Learned estimates of DFT results

F-43m AlP(100) on I-42d CuGaS2(101) by ML-r2SCAN+rVV10 with HSE06 band edges => hole barrier from AlP into CuGaS2 -0.3 eV